A N-on-H antisite defect (N_H) in C19H17N in P2_1 was studied in ML-r2SCAN with HSE06 band edges (remark: further charges may be stable), where its E(0/-) - E_VBM equals 3.72 eV.